1. BaCd3(GeO3)4 [P6_3/mmc]: ML-r²SCAN shifted to the HSE06 gap constringence 35.6
2. P4/mmm TiAl(110) on P63mc AlN(10-10): ML-r²SCAN+rVV10 with HSE06 band edges (remark: this method failed a lab check) p-type Schottky barrier 3.06 eV